{"compound": "NaPd2Sr2 (010) surface", "space_group": "Cmmm", "method": "ML-RPBE", "adsorption energy of H by RPBE [eV]": -0.29}